Estimates, from a fitted model

For each compound: ML-estimated band gap [eV]; ML-estimated Debye temperature [K]; ML-estimated relative permittivity; ML-estimated temperature of fusion [kelvin]
Sr0.15Ba0.85VS3: 0.84 247 19 1443
Ta0.7Si0.5N0.3O1.5: 1.88 476 13 1973
cerium lanthanum hydride (Ce₀.₃La₀.₇H₂.₉): 1.57 374 21 1269
BaBiBrO₂: 3.48 187 14 1325
KSbSe₂O₇: 4.32 277 10 975
CoAgS2O8: 2.02 366 7.5 907
GdBiAs₂O₈: 3.91 355 19 1438
Cd₂SiS₀.₁Se₃.₉: 2.31 198 10 1211
Au2Hg3(GeS4)2: 2.12 160 15 950
AlSe₀.₀₁As₀.₉₉: 2.23 388 10 1945
Ga6Al32S21: 1.56 400 16 1207
LaP0.95N0.05O4: 7.69 478 11 1790
copper yttrium chloride (CuYCl₄): 3.70 202 7.1 740
cadmium bismuth iodide (Cd₄Bi₂I₃): 1.54 118 20 653
Sr₄PrSm₂.₉₁Yb₀.₀₉O₁₀: 4.95 379 22 2230
Ce₆S₁₇Sb₀.₀₁Si₃.₉₉: 2.63 294 13 1697